Estimates, from a fitted model

For each compound: ML-estimated highest zone-centre phonon frequency [cm⁻¹]; ML-estimated ΔH_f [eV/atom]; ML-estimated shear modulus μ [GPa]; ML-estimated Debye temperature θ_D [K]; ML-estimated elastic modulus [GPa]
SrAl2IrF12, 740 -3.23 29.2 350 73
ZnSe0.7S0.3, 300 -0.92 30.1 290 80
Ne0.98Os0.02, 1200 -1.51 1.85 95 4.63
NaBaPO4, 1100 -2.99 33.3 380 81
Dy2AlSi2, 400 -0.77 63 370 155
Ge0.9Co0.1O2, 960 -1.88 51 480 128
NbCl3, 420 -1.51 14.7 220 38.1
CePd0.32Pt0.48Bi2.03, 160 -0.79 28.6 170 78
Ca3P2, 300 -1.28 25.8 360 64
YRuO3, 640 -2.52 71 460 192
Al4La2O9, 890 -3.59 75 570 193
Pd2IrWO6, 780 -1.19 53 310 140
BiTa3 (space group Pm-3n), 220 -0.01 68 230 185
Ca3H18I6Mg3N8, 2700 -0.76 11.1 240 27.7
La2Mo2O9 (space group P-1), 900 -2.82 37.0 340 97
Sr(HO)2, 3900 -2.01 19.6 340 48.4